Crystal, Symmetry, Method, Bulk modulus [GPa]
monoclinic C12H23NO4, "Cc, no. 9", ML-r²SCAN+rVV10, 12.5
orthorhombic HfRh5, "Cmmm, no. 65", ML-r²SCAN, 249
Ho5Ag5Te6S4, R-3m, ML-r²SCAN, 58
monoclinic C10F12MnN2O8W2, "P21/c, no. 14", ML-r²SCAN+rVV10, 15.0
orthorhombic Ba2Nb2O7, "Cmc21, no. 36", ML-r²SCAN, 89
orthorhombic Mg3RhIn2, "Cmmm, no. 65", ML-r²SCAN, 65
tetragonal LaYNi2Te5, "P4mm, no. 99", ML-r²SCAN+rVV10, 55
rhombohedral Sr5Cu4Ge4Ir2Ru6, "R-3m, no. 166", ML-r²SCAN, 100
monoclinic Ba3Co2Pt4, "C2/m, no. 12", ML-r²SCAN, 67
tetragonal RhIr(CN)4, "I4/m, no. 87", ML-r²SCAN+rVV10, 39.0
tetragonal Ta10NiPtW8, "I4/mcm, no. 140", ML-r²SCAN, 260
Mg3Co3N5, P-1, ML-r²SCAN, 134